Surrogate-model predictions

Q: What does ML-hybrid DFT (HSE06) give for the (F<sub>i</sub> + Y<sub>Al</sub>) complex in theta-Al<sub>2</sub>O<sub>3</sub>?
A: The association energy (Fermi energy at the conduction band edge, energy cost of separating the pair) is 0.77 eV.

Task: estimate the estimated hybrid DFT (HSE06) result for the (Mo<sub>Ga</sub> + F<sub>N</sub>) complex in GaN.
Answer: association energy (neutral defects, energy cost of separating the pair) 0.95 eV

Task: estimate the ML-predicted hybrid DFT (HSE06) result for the (Co<sub>i</sub> + Si<sub>O</sub>) complex in monoclinic HfO<sub>2</sub> (space group P2<sub>1</sub>/c, #14).
Answer: association energy (Si<sub>O</sub>[2+] + Co<sub>i</sub>[+] ⇌ (Si<sub>O</sub>–Co<sub>i</sub>)[3+], energy cost of separating the pair) 0.74 eV

Task: estimate the ML-hybrid DFT (HSE06) result for the (C<sub>i</sub> + Sc<sub>Si</sub>) complex in low quartz (SiO<sub>2</sub>).
Answer: association energy (neutral defects, energy cost of separating the pair) 3.87 eV

Q: What does estimated hybrid DFT (HSE06) give for the (O<sub>Si</sub> + As<sub>Si</sub>) complex in 4H-SiC?
A: The association energy (As<sub>Si</sub>[+] + O<sub>Si</sub>[2−] ⇌ (As<sub>Si</sub>–O<sub>Si</sub>)[−], energy cost of separating the pair) is 1.55 eV.

Task: estimate the surrogate hybrid DFT (HSE06) result for the (Sn<sub>Al</sub> + Fe<sub>Al</sub>) complex in AlN.
Answer: association energy (Fe<sub>Al</sub>[−] + Sn<sub>Al</sub>[−] ⇌ (Fe<sub>Al</sub>–Sn<sub>Al</sub>)[2−], energy cost of separating the pair) -0.11 eV

Task: estimate the ML-predicted hybrid DFT (HSE06) result for the (Ni<sub>i</sub> + I<sub>O</sub>) complex in ZnO.
Answer: association energy (I<sub>O</sub>[+] + Ni<sub>i</sub>[+] ⇌ (I<sub>O</sub>–Ni<sub>i</sub>)[2+], energy cost of separating the pair) -0.41 eV

Task: estimate the estimated hybrid DFT (HSE06) result for the (Vac<sub>Si</sub> + K<sub>Ge</sub>) complex in zinc-blende SiGe (space group F-43m, #216) (alloy with ordered site occupancy).
Answer: association energy (K<sub>Ge</sub>[0] + Vac<sub>Si</sub>[−] ⇌ (K<sub>Ge</sub>–Vac<sub>Si</sub>)[−], energy cost of separating the pair) 3.09 eV

Task: estimate the surrogate hybrid DFT (HSE06) result for the (W<sub>In</sub> + Hf<sub>In</sub>) complex in cubic In<sub>2</sub>O<sub>3</sub>.
Answer: association energy (Hf<sub>In</sub>[+] + W<sub>In</sub>[3+] ⇌ (Hf<sub>In</sub>–W<sub>In</sub>)[4+], energy cost of separating the pair) -0.91 eV

Q: What does estimated hybrid DFT (HSE06) give for Si on P's site next to Y on In's site in zinc-blende InP (space group F-43m)?
A: The association energy (neutral defects, energy cost of separating the pair) is 0.13 eV.

Task: estimate the ML-estimated hybrid DFT (HSE06) result for the (Si<sub>Ge</sub> + C<sub>O</sub>) complex in alpha-quartz GeO<sub>2</sub>.
Answer: association energy (neutral defects, energy cost of separating the pair) -0.4 eV

Task: estimate the ML-hybrid DFT (HSE06) result for P on Si's site next to interstitial Fe in diamond cubic Si (space group Fd-3m).
Answer: association energy (P<sub>Si</sub>[+] + Fe<sub>i</sub>[0] ⇌ (P<sub>Si</sub>–Fe<sub>i</sub>)[+], energy cost of separating the pair) -0.01 eV